## FeLi₂O₆S (P1, no. 1)
ML-r2SCAN+U results
estimated energy gap: 0.75 eV

## Sc4BRu3Rh3 (Pmma)
ML-DFT-r2SCAN results
formation enthalpy: -0.77 eV atom⁻¹